Estimates for ideal, clean interfaces

Within surrogate r2SCAN+rVV10, HgIn (01-12) (R-3m) on top of Hf3Si2 (100) (P4/mbm) is found to have a work of separation of 2.26 J/m². Within surrogate r2SCAN+rVV10, P63mc ZnO(11-20) on Fdd2 Ag2O3(010) is found to have a work of separation of 1.55 J/m². SrS (100) (Fm-3m) on top of TiPtSn (110) (F-43m) was studied in surrogate r2SCAN+rVV10, where its work of separation equals 1.08 J/m². Within surrogate r2SCAN+rVV10, Pm-3n V3Sn(111) on Fm-3m SrO(100) (remark: this method failed a lab check: work of separation) is found to have a work of separation of 1.68 J/m².